Estimated by a model fitted to DFT

At the ML-estimated r2SCAN+rVV10 level, Pm3̄m Ti₃AlC(111) deposited on Fm3̄m TbTe(100) shows a work of separation of 1.89 J/m².

At the ML-estimated r2SCAN+rVV10 level, P6₃/mmc Nb₄AlC₃(0001) deposited on R3̄c LaCuO₃(011̄2) shows a work of separation of 7.12 J/m².

At the ML-estimated r2SCAN+rVV10 level, Fm-3m LuS(100) on P63/mmc Ta3AlC2(0001) shows a work of separation of 2.39 J/m².

According to ML-estimated r2SCAN+rVV10, I4/mmm In(110) on Pnma NaMgF3(101) (remark: this method failed a lab check: work of separation) has a work of separation of 0.31 J/m².

At the ML-estimated r2SCAN+rVV10 level, Fm3̄m InTe(110) deposited on C2/m HgCdO₂(100) (remark: this method failed a lab check: work of separation) shows a work of separation of 0.99 J/m².

At the ML-estimated r2SCAN+rVV10 level, I4/m Ba2CaWO6(001) on R-3m KPrS2(10-14) shows a work of separation of 1.12 J/m².

At the ML-estimated r2SCAN+rVV10 level, P6₃/mmc Ho(0001) deposited on Pbcn W₂C(101) shows a work of separation of 4.2 J/m².

At the ML-estimated r2SCAN+rVV10 level, P6₃/mmc NiSb(0001) deposited on I4/mcm Hf₂Ge(112) shows a work of separation of 3.82 J/m².

At the ML-estimated r2SCAN+rVV10 level, P6₃/mmc NiAs(101̄0) deposited on P3̄m1 HfS₂(0001) (remark: this method failed a lab check: work of separation) shows a work of separation of 0.28 J/m².

According to ML-estimated r2SCAN+rVV10, Fm3̄m Cs₂SnCl₆(100) deposited on Fm3̄m LiCl(100) has a work of separation of 0.19 J/m².

At the ML-estimated r2SCAN+rVV10 level, Pnma IrSi(101) on I4/mmm SrGa4(101) shows a work of separation of 2.07 J/m².

At the ML-estimated r2SCAN+rVV10 level, CuPd(110)/matlockite-structured LaOCl(001) (remark: this method failed a lab check: a work of adhesion's change between two substrates) shows a work of separation of 0.65 J/m².

At the ML-estimated r2SCAN+rVV10 level, Ca(001)/FeB-structured TiB(210) (remark: this method has passed no lab check, and failed one on pairs that react) shows a work of separation of 2.04 J/m².

According to ML-estimated r2SCAN+rVV10, Pm-3m VIr3(110) on P63/mmc AuSn(10-11) has a work of separation of 3.43 J/m².

At the ML-estimated r2SCAN+rVV10 level, Im3̄m Cr(110) deposited on R3̄m CuInO₂(011̄2) (remark: this method failed a lab check: work of separation) shows a work of separation of 2.7 J/m².

At the ML-estimated r2SCAN+rVV10 level, Fm3̄m SnF₃(100) deposited on Fm3̄m NaCl(100) shows a work of separation of 0.31 J/m².

According to ML-estimated r2SCAN+rVV10, Ni(001)/fluorite-structured PbF₂(111) (remark: this method failed a lab check: a work of adhesion's change between two substrates) has a work of separation of 0.97 J/m².

At the ML-estimated r2SCAN+rVV10 level, Pm-3m Fe4N(111) on Im-3m Li(110) shows a work of separation of 2.33 J/m².

At the ML-estimated r2SCAN+rVV10 level, Pmmn Cu₃Sn(021) deposited on I4̄2d AgInS₂(110) (remark: this method failed a lab check: work of separation) shows a work of separation of 1.19 J/m².

According to ML-estimated r2SCAN+rVV10, Pa3̄ CuS₂(110) deposited on P4/mmm Ba₂Nb₅O₉(001) has a work of separation of 1.6 J/m².

According to ML-estimated r2SCAN+rVV10, P42/mnm MnF2(100) on Pm-3m KMgF3(100) has a work of separation of 0.52 J/m².

At the ML-estimated r2SCAN+rVV10 level, I4/mcm Ta₂Si(211) deposited on R3̄m NaTmS₂(101̄4) (remark: this method failed a lab check: work of separation) shows a work of separation of 1.42 J/m².

At the ML-estimated r2SCAN+rVV10 level, Pm3̄m TmIn₃(111) deposited on P6₃/mmc Hf(101̄1) shows a work of separation of 2.84 J/m².

At the ML-estimated r2SCAN+rVV10 level, Fd3̄m YPt₂(111) deposited on P2₁2₁2₁ BaSiO₃(001) (remark: this method failed a lab check: work of separation) shows a work of separation of 1.47 J/m².

According to ML-estimated r2SCAN+rVV10, Fm3̄m LiCl(100) deposited on I4̄2d CuGaS₂(110) has a work of separation of 0.35 J/m².

According to ML-estimated r2SCAN+rVV10, Pm3̄m K₃AuO(100) deposited on Pna2₁ CdP₂(010) has a work of separation of 1.54 J/m².

According to ML-estimated r2SCAN+rVV10, P42/mnm TaO2(100) on Pm-3m TbZn(110) has a work of separation of 2.09 J/m².

At the ML-estimated r2SCAN+rVV10 level, Pm3̄m FeRh(110) deposited on Pnma ScAlO₃(100) (remark: this method failed a lab check: work of separation) shows a work of separation of 1.85 J/m².

According to ML-estimated r2SCAN+rVV10, Pnnm In₄Se₃(010) deposited on Fm3̄m Li₂Se(110) has a work of separation of 0.39 J/m².

At the ML-estimated r2SCAN+rVV10 level, P4₁32 Nb₃Al₂C(100) deposited on I4/mmm ZrH₂(112) shows a work of separation of 3 J/m².

At the ML-estimated r2SCAN+rVV10 level, Pm3̄m TmMg(110) deposited on P3₁21 BeF₂(101̄0) (remark: this method failed a lab check: work of separation) shows a work of separation of 1.2 J/m².

At the ML-estimated r2SCAN+rVV10 level, Pmmn Ag₃Sn(100) deposited on Pm3̄m YZn(100) shows a work of separation of 2.32 J/m².